# Estimates from a network trained on simulations for materials that may not exist (not first-principles results)

rhombohedral Hf4BN3 (01-18) surface [R-3m, rhombohedral]; ML-r2SCAN+rVV10; electron work function 2.94 eV